Calculated results with some random noise added

Crystal & System & Method & Transition level below conduction band (0/-1) [eV] \\
\hline
β-Si$_{3}$N$_{4}$ & C–O complex (C$_{\mathrm{N}}$–O$_{\mathrm{i}}$) & approximate HSE06 & 4.52 \\